ML-r²SCAN+rVV10 gives monoclinic In2ZnMgSb2F16 (space group C2/m, No. 12) a hole mass of 4.2 m_e. ML-r2SCAN gives rhombohedral Be8CaN6 (space group R-3, No. 148) a hole mass of 1.12 m_e. ML-r²SCAN+U gives trigonal Mo4Cr2O9 (space group P-3c1, No. 165) a hole mass of 5.7 m_e. ML-r²SCAN+rVV10 gives orthorhombic K2CsBSe3 (space group Pmmn, No. 59) a hole mass of 1.39 m_e. ML-r2SCAN predicts that monoclinic AlGaY2O6 (space group C2/m, No. 12) has a hole mass of 1.57 m_e. ML-r2SCAN predicts that orthorhombic ScCd2NaF8 (space group Cmmm, No. 65) has a hole mass of 3.8 m_e. ML-r2SCAN gives NaHTeSeF4 (space group Fd-3m) a hole mass of 3.6 m_e. ML-r²SCAN+rVV10 predicts that monoclinic ScYTe3 (space group C2/c, No. 15) has a hole mass of 0.36 m_e. ML-r²SCAN+U predicts that BaRaInWO6 (space group C2/c) has a hole mass of 6.3 m_e. ML-r2SCAN gives triclinic Na2K2SiO4 (space group P-1, No. 2) a hole mass of 11.5 m_e. ML-r²SCAN+U+rVV10 predicts that orthorhombic AmI2Br (space group Ibam, No. 72) has a hole mass of 2.24 m_e. ML-r²SCAN+rVV10 gives triclinic C6H17Br2As3O5Pt (space group P-1, No. 2) a hole mass of 10.2 m_e. ML-r2SCAN gives SrTa8O14 (space group Pbam) a hole mass of 3.23 m_e. ML-r2SCAN predicts that monoclinic GdLa3P4O16 (space group Cm, No. 8) has a hole mass of 5.2 m_e. ML-r2SCAN gives hexagonal Ir2SrF8 (space group P-6, No. 174) a hole mass of 14.2 m_e. ML-r2SCAN gives orthorhombic Hg3DyP3 (space group Ama2, No. 40) a hole mass of 0.38 m_e. ML-r2SCAN predicts that Na3AlF6 (space group Immm) has a hole mass of 10.3 m_e. ML-r2SCAN predicts that RbKHgO2 (space group I4mm) has a hole mass of 3.7 m_e. ML-r²SCAN+rVV10 gives orthorhombic Sn2Hf2H9F3 (space group Cmme, No. 67) a hole mass of 0.72 m_e. ML-r²SCAN+U predicts that tetragonal MnRb3F5 (space group I4/mcm, No. 140) has a hole mass of 22.6 m_e. ML-r²SCAN+rVV10 gives trigonal Mg5Te4Se (space group P3m1, No. 156) a hole mass of 1.16 m_e. ML-r²SCAN+U gives tetragonal Cu15YSr40O64 (space group I-4m2, No. 119) a hole mass of 4.6 m_e. ML-r2SCAN predicts that orthorhombic magnesium diphosphate (space group Pnma, No. 62) has a hole mass of 4.2 m_e. ML-r2SCAN predicts that cubic IrBiTe (space group P213, No. 198) has a hole mass of 0.287 m_e. ML-r2SCAN gives monoclinic TaCu3Ca2O6 (space group C2/m, No. 12) a hole mass of 5.2 m_e. ML-r²SCAN+rVV10 gives monoclinic Ta4Ag2O11 (space group C2/m, No. 12) a hole mass of 4.1 m_e. an ML model of a calculation of effective masses (r²SCAN on HSE06's structure, without spin-orbit coupling) gives tetragonal SnZr3O8 (space group P-4m2, No. 115) a mean hole mass of 2.76 mₑ. ML-r2SCAN predicts that monoclinic ZrRaGe2O7 (space group C2, No. 5) has a hole mass of 3.22 m_e. ML-r²SCAN+rVV10, averaged at 300 K predicts that orthorhombic calcium zirconium oxide (space group Pnma, No. 62) has a mean hole mass of 2.98 mₑ. ML-r²SCAN+rVV10 predicts that orthorhombic MgCaBaN2 (space group Cmc21, No. 36) has a hole mass of 1.26 m_e. ML-HSE06 with spin-orbit coupling where it matters, averaged at 300 K, over all directions predicts that Rb2CdGeTe4 (space group I-42m) has a mean hole mass in HSE06 of 0.75 mₑ. ML-r²SCAN+U+rVV10 gives GeH4CoNbO4·H2O (space group Pnma) a hole mass of 5.9 m_e.